Machine-learning estimates, not calculations

We ran ML-estimated r2SCAN+rVV10 on CuAu(110)/TiAl(001) and found that its work of separation per unit area is 3.92 J/m².
When the La(001)–β-NaFeO2-type LiGaO2(100) interface is calculated with ML-estimated r2SCAN+rVV10 (remark: this method failed a lab check: a work of adhesion's change between two substrates), the interface separation energy is 2.48 J/m².
We ran ML-estimated r2SCAN+rVV10 on WC(10-11)/HoMg(100) and found that its work of separation per unit area is 3.43 J/m².
We ran ML-estimated r2SCAN+rVV10 on BaH2(001)/GeS(100) and found that its work of separation per unit area is 0.51 J/m².
When Pd(001) on BeAl2O4(101) (olivine structure) is calculated with ML-estimated r2SCAN+rVV10 (remark: this method failed a lab check: a work of adhesion's change between two substrates), the interface separation energy is 1.52 J/m².
When P4/mmm FePt(001) on P21/c Ba2Bi2O5(100) is calculated with ML-estimated r2SCAN+rVV10 (remark: this method failed a lab check: work of separation), the work of separation per unit area is 1.66 J/m².
We ran ML-estimated r2SCAN+rVV10 on P213 CoSi(111) on Fd-3m LaMg2(111) and found that its work of separation per unit area is 3.72 J/m².
We ran ML-estimated r2SCAN+rVV10 on RuP2(010)/ZnO(11-20) and found that its work of separation per unit area is 1.71 J/m².
We ran ML-estimated r2SCAN+rVV10 on the Cu(111)–CrB-type YSi(010) interface (remark: this method has passed no lab check, and failed one on pairs that react) and found that its interface separation energy is 2.33 J/m².
When Fm-3m Ag(111) on R-3c NaNO3(0001) is calculated with ML-estimated r2SCAN+rVV10 (remark: this method failed a lab check: work of separation), the work of separation per unit area is 0.39 J/m².
We ran ML-estimated r2SCAN+rVV10 on the Zn(0001)–C49-type HfSi2(101) interface (remark: this method has passed no lab check, and failed one on pairs that react) and found that its interface separation energy is 1.78 J/m².
We ran ML-estimated r2SCAN+rVV10 on CeO2(110)/ZnO(11-20) and found that its work of separation per unit area is 1.09 J/m².
When Pd2Si(10-10)/TmAu(110) is calculated with ML-estimated r2SCAN+rVV10, the work of separation per unit area is 2.92 J/m².
We ran ML-estimated r2SCAN+rVV10 on NaBr(110)/Sb2Se3(100) and found that its work of separation per unit area is 0.24 J/m².
We ran ML-estimated r2SCAN+rVV10 on Li2S(110)/CrN(100) and found that its work of separation per unit area is 1.01 J/m².
When C2/c Cu6Sn5(100) on Pm-3m RuAl(110) is calculated with ML-estimated r2SCAN+rVV10, the work of separation per unit area is 2.93 J/m².
When Hf(10-11)/NiGe(001) is calculated with ML-estimated r2SCAN+rVV10, the work of separation per unit area is 4.25 J/m².
When Zr3AlN(021)/MgO(100) is calculated with ML-estimated r2SCAN+rVV10 (remark: this method failed a lab check: work of separation), the work of separation per unit area is 1.21 J/m².
We ran ML-estimated r2SCAN+rVV10 on Sb(0001)/K2PdCl6(111) (remark: this method failed a lab check: work of separation) and found that its work of separation per unit area is 0.32 J/m².
We ran ML-estimated r2SCAN+rVV10 on CaWO4(112)/Si(111) and found that its work of separation per unit area is 1.19 J/m².
We ran ML-estimated r2SCAN+rVV10 on I4/mcm Ta2Ni(101) on Im-3m V(100) and found that its work of separation per unit area is 4.91 J/m².
When Ir(110)/SrSnO3(001) is calculated with ML-estimated r2SCAN+rVV10 (remark: this method failed a lab check: work of separation), the work of separation per unit area is 2.38 J/m².
We ran ML-estimated r2SCAN+rVV10 on CoAl(110)/PbTi3O7(100) (remark: this method failed a lab check: work of separation) and found that its work of separation per unit area is 1.04 J/m².
We ran ML-estimated r2SCAN+rVV10 on YIr2(111)/CoSi2(111) and found that its work of separation per unit area is 3.51 J/m².